Estimates, from a fitted model

compound | ML-estimated volume modulus [GPa]
La10Zr6Co2O29: 150
Mn0.32Ti2S3.95O0.05: 63
Sr0.42La0.58GaO2.833: 150
La3Rh4: 90